Surrogate-model predictions for known or invented materials.

Compound; Space group; Method; Remark; Result
Ni₅PtTaTi; R3̄m, no. 166; ML-r²SCAN; without LO-TO splitting; top optical phonon 309 cm⁻¹
AlAsSb (Sb content 12.5%)/Al₀.₈₇₅Ga₀.₁₂₅As₀.₁₂₅P₀.₈₇₅ heterojunction grown on In₀.₃₁₂₅Al₀.₆₈₇₅P(110); -; ML-HSE06 + SOC; this method failed a lab check; hole barrier from the first layer into the second 0.68 eV
Ag₈Si₂Zn₃; I4̄3m, no. 217; ML-r²SCAN; -; bulk modulus 102 GPa
(001)-oriented AgAl surface; P4/mmm, no. 123; ML-r²SCAN; -; work function 4.29 eV
LaScO3/SrSnO3 on LaIn0.5Lu0.5O3(001); -; an ML model of a dielectric-dependent hybrid + SOC; this method failed a lab check; hole barrier from the first layer into the second 0.55 eV
BaC₃N₆Na₄; Im3̄m, no. 229; ML-r²SCAN; -; electronic permittivity 2.99
crystalline V₃Ru deposited on HfO₂, with 4.5 O/nm² at the interface; -; ML-r²SCAN; "a learned potential made the glass; this method failed a lab check"; effective work function 4.07 eV
(Y₂O₃)₀.₂₆₁(MgO)₀.₅₀₇(Sc₂O₃)₀.₂₃₁ glass; -; an ML model of a learned potential; -; density 4.14 g/cm³
C49 ZrSi₂ (001)/hexagonal Si₃N₄ (101̄0) interface; -; ML-r²SCAN+rVV10 with HSE06 band edges; this method failed a lab check; electron barrier 3.49 eV
amorphous Ta45Y38Ti13Se4 oxide; -; ML-r²SCAN+rVV10; a learned potential made the glass; density 6.54 g/cm³
Cd(0001) on BaSO4(100) (baryte structure); -; ML-r²SCAN+rVV10 with HSE06 band edges; -; electron barrier 2.94 eV
AgMg (110) in contact with Al-terminated Ti₂AlC (0001); -; ML-r²SCAN+rVV10; this method failed a lab check; work of separation 2.08 J/m²